The following values are all machine-learning estimates of the named functional's results, rather than calculations or measurements. Some random noise has been added.

With surrogate HSE06, the neutral-pair binding energy (positive when the pair is more stable than its separate neutral parts) for Na occupying one Ga site and Ba substituting for Ga on neighbouring sites in GaSb (F-43m) is 1.3 eV.
System: rutile-type MgF2(110) covered first with 6.1e14 Cl atoms per square centimetre and then with Ag(001) (remark: not checked against measurements); functional: surrogate r2SCAN; relaxed work of separation (impurity left on the energetically preferred surface): 0.1 J/m².
Evaluating the pairing energy (isolated neutral defects minus neutral pair, positive if bound) for a single Mg atom replacing Zn directly beside H at a site normally held by Te in zinc-blende ZnTe with surrogate HSE06 gives 0.6 eV.
The surrogate r2SCAN result for the segregation energy per atom (most stable interface position minus a position inside the semiconductor) of one Se atom in place of a host Si atom at the interface of Nb3Ge (A15) on Si(111) (remark: an idealized interface) is about -1.7 eV.
Note that the surrogate r2SCAN segregation energy per atom (most stable interface position minus a position inside the semiconductor) for an extra Mn atom between lattice sites at the buried interface of Sc3Si5-covered Si(001) (remark: an idealized interface) is -2.0 eV.
The predicted defect-pair binding energy for the H_i defect immediately neighbouring a single F atom replacing O in θ-Al2O3 (remark: all defects neutral), using surrogate HSE06, is 0.0 eV.
